Machine-learning estimates, not calculations

P-6m2 LiPd (0001)/Pm-3m BaSnO3 (100) junction by surrogate r2SCAN+rVV10 (remark: this method failed a lab check: work of separation) → interfacial work of separation 2.76 J m-2